Estimates from a network trained on simulations for materials that may not exist (not simulated directly):

Formula, Symmetry, Method, Electron effective mass [m_0]
Rb2VMn3O12, C2/m, ML-r2SCAN+U, 6.6
C12H32Bi2Br8N2O6, P-1, ML-r2SCAN+rVV10, 2.9
Ca4Mn4O11, P21, ML-r2SCAN+U, 3.1
Fr3RuH7, Fmm2, ML-r2SCAN meta-GGA, 0.63
Nd2Mn2O7, Cmc21, ML-r2SCAN+U, 1.01
FeO8S2Sn, C2/m, ML-r2SCAN+U, 3.9
Ba2NpSSe2Te, C2/c, ML-r2SCAN+rVV10, 6.2
BeCuKS2, Cmme, ML-r2SCAN meta-GGA, 0.52
Cs3F3MoO3, R3, ML-r2SCAN meta-GGA, 5.1
Cs3K3Mn4Br4Cl10, P-1, ML-r2SCAN+U+rVV10, 2.18
Ag3(H2SeO4)(HSeO4)3, P1, ML-r2SCAN meta-GGA, 0.62
Np3S8Tl4Y, R-3m, ML-r2SCAN+rVV10, 0.95